{"formula": "PdMo₂O₆", "sg": "C2/m", "xc": "ML-HSE06, on the structure from r²SCAN+U", "clamped-ion dielectric permittivity ε(∞)": 6.2}
{"formula": "ScRh₃/AlGaSb₂(110) interface", "xc": "ML-r²SCAN", "interfacial energy per unit area (γ_int) [J/m²]": -0.2}
{"formula": "SiAs4Se8", "sg": "P-4", "case": "O on As's site", "xc": "ML-r²SCAN+rVV10 with HSE06 band edges", "remark": "further charges may be stable", "(-1/0) thermodynamic transition level above the valence band edge [eV]": 0.7}
{"formula": "AlPSeS₃", "sg": "P1", "case": "(-112) facet", "xc": "ML-r²SCAN+rVV10", "specific surface energy [J/m²]": 0.5}
{"formula": "LiAlGe₂P₄", "sg": "I-4", "xc": "ML-DD-RSH-CAM with spin-orbit coupling", "predicted VBM–CBM gap [eV]": 1.9}
{"formula": "ErScWO6", "sg": "P2/c", "case": "interstitial Cu", "xc": "ML-HSE", "remark": "further charges may be stable; 4f levels left out", "(0/+1) thermodynamic transition level above the valence band edge [eV]": 4.0}
{"formula": "SmSF(001) on a RuSb₂(110) substrate, lattice match 3", "xc": "ML-r²SCAN+rVV10 with HSE06 band edges", "remark": "4f levels left out", "ΔE_v (film relative to the substrate) [eV]": -1.7}
{"formula": "TiAl(110) contact on BeO(11-20)", "xc": "ML-r²SCAN+rVV10 with HSE06 band edges", "remark": "this method failed a lab check", "n-SBH [eV]": 4.6}
{"formula": "a-SiO₂/(Mg,Zr)O_x/a-HfO₂ (Mg:Zr = 50:50 in the interlayer)", "xc": "ML-r²SCAN", "remark": "a learned potential made the glass; this method failed a lab check; the HfO2 is largely crystalline", "ΔV_th [V]": -0.19}
{"formula": "YNi/InP(110) interface", "xc": "ML-r²SCAN", "interfacial energy per unit area (γ_int) [J/m²]": -1.8}
{"formula": "BeMn2F6", "sg": "Ccce", "xc": "ML-r²SCAN+U", "predicted VBM–CBM gap [eV]": 4.6}
{"formula": "Be-doped Co at 600 K", "xc": "ML-r²SCAN", "Gibbs energy of GB segregation [eV]": -0.3}
{"formula": "Y3Sr2Ir", "sg": "C2/c", "xc": "ML-r²SCAN+rVV10", "predicted VBM–CBM gap [eV]": 0.0}
{"formula": "Ca₀.₅Sr₀.₅HfO₃/LaLu₀.₅Sc₀.₅O₃ heterojunction on a (001) LaAl₀.₂₅In₀.₇₅O₃ substrate", "xc": "an ML model of a dielectric-dependent hybrid + SOC", "remark": "this method failed a lab check", "ΔE_v (first layer relative to the second layer) [eV]": -0.8}
{"formula": "Na₂Mo₃Te₄", "sg": "P-1", "case": "(110) facet", "xc": "ML-r²SCAN", "specific surface energy [J/m²]": 0.3}
{"formula": "BaInF5", "sg": "P212121", "case": "(011) surface", "xc": "ML-r²SCAN", "IP [eV]": 8.2}